ML-r²SCAN+U gives the niobium vanadium oxide NbVO5 (C2, #5) (remark: without LO-TO splitting) a highest Γ-point phonon frequency of 1000 cm-1.

ML-r²SCAN+rVV10 predicts that a (210) slab of CdCuBi intermetallic (Pnma, #62) has a surface energy of 0.57 J/m2.